These calculated values have been blurred a little, so none is exact

Crystal & Space group & System & Method & Result \\
\hline
baddeleyite-type hafnium(IV) oxide & - & O vacancy complexed with an Al substitutional on Hf & approximate HSE06 & binding energy (Fermi energy at the conduction band edge, > 0 is attractive) -0.23 eV \\
4H-SiC & P63mc & Cl on C's site next to P on C's site & approximate HSE06 & binding energy (Cl_C (q = -1) + P_C (q = +1) ⇌ (Cl_C–P_C) (q = 0), > 0 is attractive) 0.32 eV \\